Surrogate-model predictions

surrogate r²SCAN+rVV10 predicts that YPd3(100) [Pm-3m] deposited on boron phosphide (100) [F-43m] (remark: this method failed a lab check: work of separation) has a work of separation per unit area of 3.49 J/m2.